Surrogate-model predictions

Fm-3m Co(100) on P6/mmm ThNi2(10-10) by ML-r2SCAN+rVV10 → work of separation 4.55 J m⁻²
Zn(0001) (P63/mmc)/Fe4N(111) (Pm-3m) interface by ML-r2SCAN+rVV10 → work of separation 3.4 J m⁻²
CaHBr(001) (P4/nmm)/NaLuS2(10-14) (R-3m) interface by ML-r2SCAN+rVV10 → work of separation 0.49 J m⁻²
Pm-3m Cu3Au(100) on Fm-3m SnTe(111) by ML-r2SCAN+rVV10 (remark: this method failed a lab check: work of separation) → work of separation 1.38 J m⁻²
TaNi3(100) (Pmmn)/Cu3Ge(100) (Pmmn) interface by ML-r2SCAN+rVV10 → work of separation 4.02 J m⁻²
PaN(100) (Fm-3m)/HfSiS(001) (P4/nmm) interface by ML-r2SCAN+rVV10 → work of separation 2.13 J m⁻²
Mo2GaC(10-10) (P63/mmc)/NaI(100) (Fm-3m) interface by ML-r2SCAN+rVV10 (remark: this method failed a lab check: work of separation) → work of separation 0.41 J m⁻²
P4/mmm FeNi(100) on R-3m MoB2(10-14) by ML-r2SCAN+rVV10 → work of separation 4.02 J m⁻²